* Cu<sub>2</sub>CdGeS<sub>2</sub>Se<sub>2</sub> [C2, No. 5], In on the Cd site: ML-DD-RSH-CAM (remark: further charges may be stable) donor level (0/1+) below E<sub>c</sub> 0.1 eV
* La<sub>3</sub>AgSi<sub>2</sub> [Pnma, No. 62]: ML-r2SCAN min. plasma freq. 0.8 eV